# Machine-learning estimates for possibly hypothetical materials (not simulated directly)

formula & space group & functional & remark & result \\
\hline
amorphous Si65Al30Ti5 oxynitride with 9% N & - & ML-DFT-r2SCAN & a learned potential made the glass & formation energy per atom -2.8 eV per atom \\
MnFeNi$_{2}$B$_{2}$ & P-42m & ML-DFT-r2SCAN & - & bulk modulus 217 GPa \\